Machine-learning estimates, not calculations

ML-r2SCAN+rVV10 run on rhombohedral LaAlO3(0001) deposited on rhombohedral CsICl2(01-12) finished: work per unit area to separate the interface into two free surfaces = 0.41 J m-2
ML-r2SCAN+rVV10 run on P6/mmm YSi2(10-10) on Fm-3m CaTe(100) (remark: this method failed a lab check: work of separation) finished: work per unit area to separate the interface into two free surfaces = 0.43 J m-2
ML-r2SCAN+rVV10 run on Bi(0001) on CaO(110) (rock salt structure) (remark: this method failed a lab check: a work of adhesion's change between two substrates) finished: reversible work per unit area to separate the interface into two free surfaces = 0.63 J m-2
ML-r2SCAN+rVV10 run on monoclinic Pt5Se4(001) deposited on cubic ScPtSb(110) (remark: this method failed a lab check: work of separation) finished: work per unit area to separate the interface into two free surfaces = 1.8 J m-2
ML-r2SCAN+rVV10 run on Fm-3m Ir(100) on Pmmn Cu3Sn(021) finished: work per unit area to separate the interface into two free surfaces = 3.86 J m-2
ML-r2SCAN+rVV10 run on P63/mmc Hf(10-11) on P-3m1 SiTe2(10-10) finished: work per unit area to separate the interface into two free surfaces = 2.81 J m-2
ML-r2SCAN+rVV10 run on Pnma NdRhO3(100) on I-43d Th3P4(110) finished: work per unit area to separate the interface into two free surfaces = 2.8 J m-2
ML-r2SCAN+rVV10 run on hexagonal Be(0001) deposited on fluorite-type PtIn2(111) finished: work per unit area to separate the interface into two free surfaces = 1.71 J m-2
ML-r2SCAN+rVV10 run on cubic MgAg(100) deposited on cubic BaMoO3(100) finished: work per unit area to separate the interface into two free surfaces = 1.67 J m-2
ML-r2SCAN+rVV10 run on P-6m2 ZrTe(10-11) on F-43m InP(110) (remark: this method failed a lab check: work of separation) finished: work per unit area to separate the interface into two free surfaces = 1.71 J m-2
ML-r2SCAN+rVV10 run on trigonal Ta2C(0001) deposited on monoclinic Ta6S(10-1) finished: work per unit area to separate the interface into two free surfaces = 4.45 J m-2
ML-r2SCAN+rVV10 run on rock-salt InTe(100) deposited on hexagonal BaAg5(10-10) finished: work per unit area to separate the interface into two free surfaces = 1.29 J m-2
ML-r2SCAN+rVV10 run on C15 HfMo2(111) deposited on anti-ThCr2Si2-type Gd2BiO2(001) finished: work per unit area to separate the interface into two free surfaces = 3.49 J m-2
ML-r2SCAN+rVV10 run on TiN(001) on Si-ended Mo5Si3(110) (W5Si3 structure) (remark: this method has passed no lab check, and failed one on pairs that react) finished: reversible work per unit area to separate the interface into two free surfaces = 1.58 J m-2
ML-r2SCAN+rVV10 run on cubic ZrN(100) deposited on tetragonal TaAs(103) finished: work per unit area to separate the interface into two free surfaces = 1.72 J m-2
ML-r2SCAN+rVV10 run on orthorhombic AuSn4(010) deposited on orthorhombic V3B4(110) finished: work per unit area to separate the interface into two free surfaces = 2.04 J m-2
ML-r2SCAN+rVV10 run on Rh(001) on top of Mo2C(101) (ζ-Fe2N structure) (remark: this method has passed no lab check, and failed one on pairs that react) finished: reversible work per unit area to separate the interface into two free surfaces = 4.82 J m-2
ML-r2SCAN+rVV10 run on bcc Cs(100) deposited on cubic PdCu3(111) finished: work per unit area to separate the interface into two free surfaces = 1.17 J m-2
ML-r2SCAN+rVV10 run on I4/mmm NbPd3(001) on Pm-3m KMgH3(110) (remark: this method failed a lab check: work of separation) finished: work per unit area to separate the interface into two free surfaces = 1.97 J m-2
ML-r2SCAN+rVV10 run on hexagonal Cd(10-10) deposited on orthorhombic AlGaN2(100) [wurtzite (11-20)] (remark: this method failed a lab check: work of separation) finished: work per unit area to separate the interface into two free surfaces = 1.13 J m-2
ML-r2SCAN+rVV10 run on C40 NbGe2(10-10) deposited on orthorhombic Ba2ZnBi2(010) (remark: this method failed a lab check: work of separation) finished: work per unit area to separate the interface into two free surfaces = 1.15 J m-2
ML-r2SCAN+rVV10 run on C15 YPt2(100) deposited on bcc Ta(100) finished: work per unit area to separate the interface into two free surfaces = 4.39 J m-2
ML-r2SCAN+rVV10 run on P63/mmc Tm(10-10) on P63/mmc NiAs(10-11) finished: work per unit area to separate the interface into two free surfaces = 3.72 J m-2
ML-r2SCAN+rVV10 run on CrB-type TaB(010) deposited on zircon-type CaCrO4(110) (remark: this method failed a lab check: work of separation) finished: work per unit area to separate the interface into two free surfaces = 2.98 J m-2